Rough figures, taken from calculations and perturbed at random.

As for the Br interstitial at the interface between Si0.5Ge0.5 and the Si(111) substrate (0.65 × 10¹⁴ atoms per square centimeter) (remark: another sort of site lies lower; the alloy is an ordered stand-in), the segregation energy from bulk Si0.5Ge0.5 with approximate r2SCAN comes out at about 0.06 eV.
System: P in place of Ge at the interface of GaAs on Ge(001) (1.55×10¹⁴ per cm²); functional: approximate HSE06; energy of segregation from the germanium interior to the interface: about -0.21 eV.
The approximate r2SCAN number for the segregation energy from bulk AlAs of silicon substituted for aluminum or gallium at the interface between AlAs and the GaAs(001) substrate (0.78 × 10¹⁴ atoms per square centimeter) is -0.1 eV.
Within approximate r2SCAN, the segregation energy from bulk GaAs for the Cu interstitial at the interface between GaAs and the Ge(110) substrate (1.46 × 10¹⁴ atoms per square centimeter) (remark: another sort of site lies lower) comes to -0.24 eV.
We consider silicon substituted for aluminum or gallium at the interface between AlAs and the GaAs(001) substrate (1.56 × 10¹⁴ atoms per square centimeter), for which the approximate r2SCAN segregation energy from bulk GaAs is 0.05 eV.
Our approximate r2SCAN estimate of the segregation energy from bulk GaN for beryllium substituted for gallium or indium at the interface between In0.25Ga0.75N and the GaN(0001) substrate (0.95 × 10¹⁴ atoms per square centimeter) is about -0.26 eV.
The value we adopt for the approximate HSE06 segregation energy from bulk In0.5Al0.5P of Si in place of Al, Ga or In at the interface of In0.5Al0.5P on In0.5Ga0.5P(001) (1.55×10¹⁴ per cm²) is -0.16 eV.
Note on the Cl interstitial at the interface between GaAs and the Ge(001) substrate (1.55 × 10¹⁴ atoms per square centimeter) (remark: another sort of site lies lower): energy of segregation from the germanium interior to the interface with approximate r2SCAN is -0.1 eV.
System: an interfacial Bi_Ge or Bi_Si defect in the Ge/Si(001) heterostructure (1.69 × 10¹⁴ atoms per square centimeter); functional: approximate r2SCAN; energy of segregation from the silicon interior to the interface: about 0.1 eV.
